Rough figures, taken from calculations and perturbed at random

When a germanium substitutional on silicon next to a vanadium substitutional on silicon in 4H-CSi is calculated with approximate DFT-HSE06, the binding energy E<sub>b</sub> (Ge<sub>Si</sub><sup>0</sup> + vanadium<sub>Si</sub><sup>-</sup> → (Ge<sub>Si</sub>-vanadium<sub>Si</sub>)<sup>-</sup>, > 0 is attractive) is 0.01 eV.

We ran approximate HSE06 on the Na-on-Cd substitution with substitutional Ga on the Cd site as its nearest neighbour in zinc-blende CdTe in F-43m and found that its charge-conserving binding energy for Ga_Cd(+1) + Na_Cd(-1) → Ga_Cd–Na_Cd(0) is -0.01 eV.